| Compound | Symmetry | Method | Electron effective mass [m_0] |
|---|---|---|---|
| Mn2(WO3)Br2 | P212121, No. 19 | ML-r2SCAN+U+rVV10 | 6.7 |
| Fr2TlYBr6 | Fm-3m, No. 225 | ML-r2SCAN+rVV10 | 0.95 |